{"compound": "TiSn3S4O16", "space_group": "P1", "system": "at 300 K", "method": "ML-DFT (r2SCAN)", "monoisotopic lattice thermal conductivity [W/mK]": 0.78}
{"compound": "AlHf3N2", "space_group": "P63/mmc, no. 194", "method": "ML-DFT (PBEsol)", "compression modulus [GPa]": 192}